Compound; Symmetry; Functional; Lowest plasmon [eV]
Ir3Ni3OsTi; P4/mmm, #123; ML-DFT-r2SCAN; 17.0
AuBa2Ge4Si3; P-4m2, #115; ML-DFT-r2SCAN; 13.0
Au4CaTa2Y; P-6m2, #187; ML-DFT-r2SCAN; 12.2
CoNiRh; Cmcm, #63; ML-DFT-r2SCAN; 10.3
LuSi2Zn4; P42/mnm; ML-DFT-r2SCAN; 15.2
Pt3SbY; I4mm, #107; ML-DFT-r2SCAN; 12.7
Co30La10Ni13Sb3; P-3m1, #164; ML-DFT-r2SCAN; 12.5
CaCo4Sn6; I-42m; ML-DFT-r2SCAN; 14.9